Surrogate-model predictions for materials that may not exist

SnO2 (space group P42/mnm), Sn-site Al; an ML model of the study of a defect (r²SCAN, against HSE06's band edges, with one trapped carrier's self-interaction removed) (remark: further charges may be stable); defect's formation energy in mid-gap, under the growth that favours it 1.7 eV
film of tetragonal NbAs(101) on hexagonal Ti3Al(0001), lattice match 2; ML-r²SCAN+rVV10 (remark: this method failed a lab check); work of separation 3.9 J/m²
YNaS2 (space group R-3m), (0001)-oriented surface, from the bulk band edges; ML-HSE06; ionization energy 3.9 eV
In0.25Al0.1875Ga0.5625As/GaAs on GaAs(110); ML-HSE06 + spin-orbit coupling (remark: this method failed a lab check); electron barrier from the first layer into the second 0.0 eV
In2SrSe4 (space group Fddd); ML-HSE06; estimated band gap 2.6 eV
In6GaMg5 (space group Fmmm); ML-r2SCAN; formation energy -0.1 eV per atom
Al2Pt5Er (space group I4/mmm); ML-r2SCAN; bulk modulus 198 GPa
In3Rh4Nb2 (space group P-3m1); ML-r2SCAN; plasma frequency 2.8 eV
CdSe1−xTex (x = 0.125)/CdSe, strained to GaSb (110); ML-HSE06 + spin-orbit coupling (remark: this method failed a lab check); hole barrier from the first layer into the second 0.2 eV
β-AlInxGa1−xO3 (x = 0.5)/β-Al0.5In0.25Ga1.25O3, strained to β-Ga2O3 (010); an ML model of a dielectric-dependent hybrid + spin-orbit coupling (remark: this method failed a lab check); electron barrier from the first layer into the second 0.2 eV
amorphous Sb39Sr39Ta22 oxide; ML-r2SCAN (remark: a learned potential made the glass); formation energy -2.6 eV/atom
Fm-3m BaS(100) on P63/mmc PtSn(10-10); ML-r²SCAN+rVV10 (remark: this method failed a lab check); work of separation 0.7 J/m²